Estimates, from a fitted model

compound | ML-estimated average volume per atom [Å³ per atom]
K3AgSn4N4O4 17.3
ytterbium iron garnet (Yb3Fe5O12) 11.7
lanthanum cobalt boride LaCo3B2 11.8
europium germanide Eu3Ge 34
GaV4Se7.84S0.16 19.9
Cd7P4H2S2O22 [P21/c] 12.4
NaLaSe2O7 14.3
vanadium samarium oxide V5SmO14 [P21/c] 13.7